1. In₀.₄₃₇₅Al₀.₅Ga₀.₀₆₂₅P/Al₀.₃₁₂₅In₀.₆₈₇₅As heterostructure on a (001) In₀.₆₂₅Al₀.₃₇₅As substrate: ML-HSE06 + SOC (remark: this method failed a lab check) electron barrier from the first layer into the second -0.3 eV
2. Ta₂Se/monolayer MoSSe (Se side down): ML-r2SCAN+rVV10 with HSE06 band edges (remark: this method failed a lab check) electron barrier 0.4 eV
3. amorphous W59Si25Ti9Y7: ML-r²SCAN (remark: a learned potential made the glass) formation energy 0.0 eV/atom
4. Ru₂Rb₂O₅ [C2/m], (001) face: ML-r²SCAN ionization potential 2.4 eV